monoclinic MgLi4Ge2Te3S4 (Cc)
functional: ML-hybrid DFT (HSE06)
predicted electronic band gap: 2.57 eV

Ca2AuO3 (C2/m)
functional: ML-G0W0 with spin-orbit coupling
predicted electronic band gap: 2.24 eV

orthorhombic AgLaSrSe2S (Cmcm)
functional: ML-GW (G0W0 from r2SCAN)
predicted electronic band gap: 2.76 eV

monoclinic Cs4GeSe4S12 (C2/c)
functional: ML-hybrid DFT (HSE06)
predicted electronic band gap: 2.73 eV

monoclinic Re2Ti2Hf3C2N2 (Cm)
functional: ML-hybrid DFT (HSE06)
predicted electronic band gap: 0.00 eV

orthorhombic Ba2LiSiF (Pmma)
functional: ML-HSEsol
predicted electronic band gap: 0.23 eV

monoclinic Mn3CrSc2 (C2)
functional: ML-hybrid DFT (HSE06)
predicted electronic band gap: 0.00 eV

triclinic MgBa2GeTe (P-1)
functional: ML-hybrid DFT (HSE06)
predicted electronic band gap: 0.70 eV

tetragonal MgSr2O2F2 (I4/mmm)
functional: ML-hybrid DFT (HSE06)
predicted electronic band gap: 4.93 eV

Ba2Cu2PaSe5 (C2/m)
functional: ML-hybrid DFT (HSE06)
predicted electronic band gap: 1.53 eV

orthorhombic Ba2Cu4Ag4Sb7Au4 (Cmcm)
functional: ML-hybrid DFT (HSE06)
predicted electronic band gap: 0.00 eV

triclinic Cd2CaK2S4 (P1)
functional: ML-hybrid DFT (HSE06)
predicted electronic band gap: 2.96 eV

monoclinic Ga2Mg2BaN4 (Cm)
functional: ML-hybrid DFT (HSE06)
predicted electronic band gap: 3.02 eV

triclinic CdAl4Mg2BaTe10 (P-1)
functional: ML-DD-r2SCANH with spin-orbit coupling
predicted electronic band gap: 2.70 eV

rhombohedral Bi4Tl9Er3Sb12 (R-3m)
functional: ML-hybrid DFT (HSE06)
remark: 4f levels left out
predicted electronic band gap: 0.00 eV

rhombohedral Ti2FeS2 (R3)
functional: ML-hybrid DFT (HSE06)
predicted electronic band gap: 0.21 eV